Machine-learning estimates, not calculations

compound	space group	case	functional	remark	result
hexagonal La2O3	P-3m1	Cd on La's site next to Sb on La's site	ML-HSE	shallow levels aren't counted	charge-state transition level (5-/3-) referenced to the VBM 5.16 eV
Ge	-	F in an interstitial position paired with C in an interstitial position	ML-predicted HSE	shallow levels aren't counted	charge-state transition level (-/0) referenced to the VBM 0.47 eV
alpha-Al2O3	-	Ni in an interstitial position paired with a Ba-on-Al substitution	ML-HSE	shallow levels aren't counted	charge-state transition level (2-/-) referenced to the VBM 8.07 eV
HfO2	Pca21	N on O's site next to interstitial Co	ML-estimated HSE	shallow levels aren't counted	charge-state transition level (+/2+) referenced to the VBM 2.14 eV
rutile GeO2	P4_2/mnm, no. 136	Zr-on-Ge substitution paired with a Sr-on-Ge substitution	estimated HSE	shallow levels aren't counted	charge-state transition level (+/2+) referenced to the VBM 0.16 eV
tetragonal SrTiO3	I4/mcm	La on Sr's site next to Zr on Sr's site	ML-estimated HSE	shallow levels aren't counted	charge-state transition level (2+/3+) referenced to the VBM 3.24 eV
monoclinic O2Zr	-	W-on-Zr substitution paired with a B-on-Zr substitution	ML-predicted HSE	shallow levels aren't counted	charge-state transition level (2-/-) referenced to the VBM 4.88 eV
Si	-	substitutional Pt paired with substitutional Ag	estimated HSE	shallow levels aren't counted	charge-state transition level (-/0) referenced to the VBM 0.62 eV
wurtzite ZnO	P63mc	As on O's site next to Si on O's site	surrogate HSE	shallow levels aren't counted	charge-state transition level (0/+) referenced to the VBM 1.65 eV